# Output of a DFT surrogate for known or invented materials (not first-principles results)

CaZrO3/PbTiO3 on NdGaO3(001); an ML model of a dielectric-dependent hybrid with spin–orbit coupling (remark: this method failed a lab check); valence band offset ΔE_v (positive if lower in PbTiO₃): -1.59 eV
interface of KTaO₃ with PbZrₓTi₁₋ₓO₃ (x = 0.75) on K₀.₅Na₀.₅TaO₃(001); an ML model of a dielectric-dependent hybrid with spin–orbit coupling (remark: this method failed a lab check); valence band offset ΔE_v (positive if lower in PbZr₀.₇₅Ti₀.₂₅O₃): -1.15 eV